Approximate values from a learned model:

Calculations on Ca1 Pd1 Zn1 (#62) with ML-r²SCAN yield an elastic modulus c12 of 49 GPa. With ML-r²SCAN, we obtain for Ra2ErRuO6 (Fm-3m) an equivalent Debye temperature for the first phonon frequency moment of 547 K. With ML-r2SCAN+rVV10, we obtain for the RuO2(110)/Tl(0001) interface an interfacial spacing d of 1.6 angstrom. With ML-r2SCAN+rVV10, we obtain for amorphous aluminum-gallium-antimony-sulfur (18 at.% Al, 14 at.% Ga, 25 at.% Sb and 43 at.% S) (remark: a learned potential made the glass) a mean number of nearest neighbours of 4. With ML-r2SCAN+rVV10, we obtain for Ga6In2NF (Fm-3m) a speed of longitudinal sound waves of 3.8 km/s. Calculations on Al3 Ir2 Pt1 Zr3 (#189) with ML-r²SCAN yield a real part of the dielectric function at 633 nm of 7. With ML-r2SCAN+rVV10, we obtain for Ag2 Mg1 Se4 Si1 (#121) an effective mass of electrons in the (001) plane of 0.18 m_e. Calculations on Ba2CaU3Sb9Ru4 (P-1) with ML-r²SCAN yield an Im ε_inter at ħω = 3 eV of 13. With ML-r2SCAN, against HSE06's band edges, we obtain for an As(O) center in Bi3 O6 Sc1 (#148) a distance of the deepest charge transition level from the closer band edge of 1.5 eV. With ML-r²SCAN, we obtain for a neutral Na vacancy in Na2InGaTe4 (I-4) a change in net magnetic moment per vacancy of 0.01 Bohr magnetons. Calculations on Ga3 Mg1 (#44) with ML-r²SCAN yield an elastic modulus c66 of 15 GPa. With ML-r²SCAN, we obtain for the La3 P1 S3 (100) surface (#62) an average surface stress (f_xx + f_yy)/2 (positive in tension) of 0.7 N/m.